# Machine-learning estimates

At the ML-HSE06 + SOC level, Al0.6875Ga0.3125As0.875Sb0.125/Zn0.25Mg0.75S0.6875Se0.3125 (substrate: GaAs(001)) (remark: this method failed a lab check) shows a conduction band offset ΔE_c (positive if lower in Al0.6875Ga0.3125As0.875Sb0.125) of -0.03 eV.

At the ML-r2SCAN+rVV10 with HSE06 band edges level, half-Heusler LiZnN(100)/cubic PbSe(100) shows a valence band offset ΔE_v (positive if lower in PbSe) of -0.23 eV.